rhombohedral Ho2Ag6C(0001) slab (No. 166); ML-DFT-r2SCAN; meta-GGA (r2SCAN) adsorption energy for *O 0.8 eV
cubic Ca5Mg12Al12(1 1 0) slab (No. 217); ML-RPBE; ΔE_ads(HCOO) at the RPBE level -2.9 eV
triclinic Sr3Lu2In3Ge5(0 1 0) slab (No. 1); ML-DFT-r2SCAN; meta-GGA (r2SCAN) adsorption energy for *F -2.4 eV
tetragonal Al2Mo3W12C13(0 0 1) slab (No. 87); ML-DFT-r2SCAN; E_ads of NH3 (r2SCAN) -1.1 eV
orthorhombic ZrTiVO6(0 2 1) slab (No. 31); ML-DFT-r2SCAN; E_ads of NH3 (r2SCAN) -1.2 eV
tetragonal TaGeSb(1 1 0) slab (No. 129); ML-DFT-r2SCAN; meta-GGA (r2SCAN) adsorption energy for *H -0.6 eV
monoclinic Co5Sn3Te17(1 0 0) slab (No. 10); ML-DFT-r2SCAN; meta-GGA (r2SCAN) adsorption energy for *H -0.1 eV
Ta3Nb4W2 (C2/m), (131) surface; an ML model of the study of adsorption in HSE06 (starting from r2SCAN's structures); HSE06-calculated nitrogen adsorption energy ΔE_N -2.6 eV